# ML estimates for possibly hypothetical materials

Calculations on melt-quenched amorphous N-Zr-Ni (46 at.% Zr and 7 at.% Ni, balance N) with ML-r2SCAN (remark: a learned potential made the glass; the modulus is about 15% above a fully relaxed glass's) yield a Young's modulus of 175 GPa.
Calculations on amorphous Lu18Sb24Si20Te38 with ML-r2SCAN+rVV10 (remark: a learned potential made the glass) yield a Young's modulus of 33 GPa.
Calculations on melt-quenched amorphous silicon potassium oxide (Si0.82K0.18O1.73) with ML-r2SCAN+rVV10 (remark: a learned potential made the glass) yield a Young's modulus of 50 GPa.
With ML-r2SCAN+rVV10, we obtain for amorphous N61B39 oxynitride with 39% N (remark: a learned potential made the glass) a Young's modulus of 43 GPa.
With ML-r2SCAN+rVV10, we obtain for melt-quenched amorphous silicon lead bismuth oxide (Pb/(Si+Pb+Bi) = 0.34, Bi/(Si+Pb+Bi) = 0.28) (remark: a learned potential made the glass) a Young's modulus of 43 GPa.
With ML-r2SCAN+rVV10, we obtain for melt-quenched amorphous indium tin bismuth silicon oxide (Sn/(In+Sn+Bi+Si) = 0.29, Bi/(In+Sn+Bi+Si) = 0.16, Si/(In+Sn+Bi+Si) = 0.1) (remark: a learned potential made the glass) a Young's modulus of 94 GPa.
With ML-r2SCAN+rVV10, we obtain for melt-quenched amorphous tin indium tungsten oxide (In/(Sn+In+W) = 0.35, W/(Sn+In+W) = 0.2) (remark: a learned potential made the glass) a Young's modulus of 100 GPa.
Calculations on melt-quenched amorphous titanium niobium phosphorus oxide (Nb/(Ti+Nb+P) = 0.39, P/(Ti+Nb+P) = 0.21) with ML-r2SCAN+rVV10 (remark: a learned potential made the glass) yield a Young's modulus of 76 GPa.
Calculations on melt-quenched amorphous silicon aluminum titanium phosphorus oxide (Al/(Si+Al+Ti+P) = 0.25, Ti/(Si+Al+Ti+P) = 0.16, P/(Si+Al+Ti+P) = 0.07) with ML-r2SCAN+rVV10 (remark: a learned potential made the glass) yield a Young's modulus of 73 GPa.
With ML-r2SCAN+rVV10, we obtain for melt-quenched amorphous silicon lanthanum phosphorus oxide (La/(Si+La+P) = 0.29, P/(Si+La+P) = 0.03) (remark: a learned potential made the glass) a Young's modulus of 68 GPa.
Calculations on melt-quenched amorphous zirconium niobium silicon oxide (Nb/(Zr+Nb+Si) = 0.26, Si/(Zr+Nb+Si) = 0.14) with ML-r2SCAN+rVV10 (remark: a learned potential made the glass) yield a Young's modulus of 109 GPa.
Calculations on amorphous Sn56Se30S14 with ML-r2SCAN+rVV10 (remark: a learned potential made the glass) yield a Young's modulus of 30 GPa.